# Learned estimates of DFT results for known or invented materials (not calculations)

ML-HSE06 predicts that triclinic PtSc6Cl10 (No. 2) has a high-frequency dielectric constant ε_∞ of 5.35.